Q: What does ML-r2SCAN+rVV10 with HSE06 band edges give for the rhombohedral Bi4Se3(0001)/SrMg2P2(0001) (P-3m1) contact, lattice match 2 (remark: this method failed a lab check)?
A: The barrier height Φ_Bn is 1.65 eV.

Q: What does ML-r2SCAN+rVV10 with HSE06 band edges give for the AlB2-type YSi2(10-10)/tetragonal Cu2CdSiTe4(001) contact (remark: this method failed a lab check)?
A: The barrier height Φ_Bn is 0.60 eV.

Q: What does ML-r2SCAN+rVV10 with HSE06 band edges give for the cubic NiAl(110)/β-BaO2H2(001) contact (remark: this method failed a lab check)?
A: The barrier height Φ_Bn is 2.80 eV.

Q: What does ML-r2SCAN+rVV10 with HSE06 band edges give for the fcc Au(100)/tetragonal WO3(001) contact (remark: this method failed a lab check)?
A: The barrier height Φ_Bn is -0.40 eV.

Task: estimate the ML-r2SCAN+rVV10 with HSE06 band edges result for Pbam Y4C5(010) on I-4 ZnGa2S4(100) (remark: this method failed a lab check).
Answer: barrier height Φ_Bn 1.12 eV

Task: estimate the ML-r2SCAN+rVV10 with HSE06 band edges result for the hexagonal Hf(10-11)/cubic GaAs(110) contact (remark: this method failed a lab check).
Answer: barrier height Φ_Bn 0.53 eV

Task: estimate the ML-r2SCAN+rVV10 with HSE06 band edges result for Cmce Ga(111) on Pm-3m Ca3BiN(110) (remark: this method failed a lab check).
Answer: barrier height Φ_Bn 0.71 eV

Q: What does ML-r2SCAN+rVV10 with HSE06 band edges give for the cubic NbC(100)/cubic BAs(100) contact (remark: this method failed a lab check)?
A: The barrier height Φ_Bn is 1.53 eV.

Task: estimate the ML-r2SCAN+rVV10 with HSE06 band edges result for Fm-3m HfC(100) on I-42d CuAlS2(101) (remark: this method failed a lab check).
Answer: barrier height Φ_Bn 1.86 eV

Q: What does ML-r2SCAN+rVV10 with HSE06 band edges give for the hexagonal NbN(10-12)/cubic ZnSe(110) contact (remark: this method failed a lab check)?
A: The barrier height Φ_Bn is 0.66 eV.

Q: What does ML-r2SCAN+rVV10 with HSE06 band edges give for the cubic VN(100)/hexagonal LaSeF(10-10) contact (remark: this method failed a lab check)?
A: The barrier height Φ_Bn is 0.42 eV.

Task: estimate the ML-r2SCAN+rVV10 with HSE06 band edges result for the orthorhombic ScSi(010)/orthorhombic CsO(011) contact (remark: this method failed a lab check).
Answer: barrier height Φ_Bn 2.08 eV

Task: estimate the ML-r2SCAN+rVV10 with HSE06 band edges result for the hexagonal Re(0001)/corundum-type Mg4Nb2O9(0001) contact (remark: this method failed a lab check).
Answer: barrier height Φ_Bn 1.24 eV

Q: What does ML-r2SCAN+rVV10 with HSE06 band edges give for C2/m Ni3Sn4(100) on Pm-3m SrZrO3(100) (remark: this method failed a lab check)?
A: The barrier height Φ_Bn is 1.76 eV.

Task: estimate the ML-r2SCAN+rVV10 with HSE06 band edges result for the fcc Au(111)/half-Heusler YNiSb(110) contact, lattice match 2 (remark: this method failed a lab check).
Answer: barrier height Φ_Bn 0.20 eV

Q: What does ML-r2SCAN+rVV10 with HSE06 band edges give for the hexagonal Mn5Ge3(0001)/tetragonal Zr3GeO8(001) contact (remark: this method failed a lab check)?
A: The barrier height Φ_Bn is 1.26 eV.

Task: estimate the ML-r2SCAN+rVV10 with HSE06 band edges result for the tetragonal Ba2Nb5O9(001)/monoclinic NdS2(100) contact (remark: this method failed a lab check; 4f levels left out).
Answer: barrier height Φ_Bn -0.38 eV

Task: estimate the ML-r2SCAN+rVV10 with HSE06 band edges result for Cmcm CaAg(010) on P-3m1 CaMg2As2(0001) (remark: this method failed a lab check).
Answer: barrier height Φ_Bn 0.56 eV

Task: estimate the ML-r2SCAN+rVV10 with HSE06 band edges result for Fm-3m TbTe(100) on Pnma GaO2H(100) (remark: this method failed a lab check; 4f levels left out).
Answer: barrier height Φ_Bn 0.27 eV

Q: What does ML-r2SCAN+rVV10 with HSE06 band edges give for the bcc Cr(100)/hexagonal AlN(11-20) contact (remark: this method failed a lab check)?
A: The barrier height Φ_Bn is 2.51 eV.

Q: What does ML-r2SCAN+rVV10 with HSE06 band edges give for the B2 HoMg(111)/monoclinic ZnSiO3(010) contact (remark: this method failed a lab check; 4f levels left out)?
A: The barrier height Φ_Bn is 0.87 eV.

Task: estimate the ML-r2SCAN+rVV10 with HSE06 band edges result for the orthorhombic HfSi2(010)/tetragonal SrHBr(001) contact (remark: this method failed a lab check).
Answer: barrier height Φ_Bn 1.00 eV

Task: estimate the ML-r2SCAN+rVV10 with HSE06 band edges result for the cubic Nb3Sn(100)/cubic SrS(100) contact (remark: this method failed a lab check).
Answer: barrier height Φ_Bn 0.55 eV

Q: What does ML-r2SCAN+rVV10 with HSE06 band edges give for the cubic TiN(100)/hexagonal BaAgP(11-20) contact (remark: this method failed a lab check)?
A: The barrier height Φ_Bn is 0.20 eV.

Q: What does ML-r2SCAN+rVV10 with HSE06 band edges give for the tetragonal TaO2(100)/trigonal SnS2(0001) contact (remark: this method failed a lab check)?
A: The barrier height Φ_Bn is 0.39 eV.

Task: estimate the ML-r2SCAN+rVV10 with HSE06 band edges result for the monoclinic NbAs2(001)/trigonal HfS2(0001) contact (remark: this method failed a lab check).
Answer: barrier height Φ_Bn 0.22 eV

Q: What does ML-r2SCAN+rVV10 with HSE06 band edges give for the hexagonal Tm(0001)/cubic Ag3PO4(100) contact (remark: this method failed a lab check; 4f levels left out)?
A: The barrier height Φ_Bn is 0.12 eV.

Q: What does ML-r2SCAN+rVV10 with HSE06 band edges give for the cubic TiRu(110)/spinel MgIn2S4(100) contact (remark: this method failed a lab check)?
A: The barrier height Φ_Bn is 0.30 eV.

Q: What does ML-r2SCAN+rVV10 with HSE06 band edges give for P4/mmm BaNb4O6(001) on R-3m MgCN2(01-12) (remark: this method failed a lab check)?
A: The barrier height Φ_Bn is 2.04 eV.

Q: What does ML-r2SCAN+rVV10 with HSE06 band edges give for the hexagonal MoN(11-20)/pyrite-type RuTe2(111) contact, lattice match 3 (remark: this method failed a lab check)?
A: The barrier height Φ_Bn is -0.39 eV.

Q: What does ML-r2SCAN+rVV10 with HSE06 band edges give for the cubic TaN(100)/cubic RuSi(100) contact (remark: this method failed a lab check)?
A: The barrier height Φ_Bn is 0.47 eV.

Task: estimate the ML-r2SCAN+rVV10 with HSE06 band edges result for the tetragonal Hf3Ge2(111)/tetragonal CuGaS2(110) contact (remark: this method failed a lab check).
Answer: barrier height Φ_Bn 0.84 eV